Surrogate-model predictions

cubic CoGa (110) on a cubic LaPt2 (111) substrate | ML-r2SCAN+rVV10 | ideal work of separation (W_sep): 2.74 J/m²
hexagonal Nb3Se4 (10-10) on a cubic Al (111) substrate | ML-r2SCAN+rVV10 | ideal work of separation (W_sep): 1.4 J/m²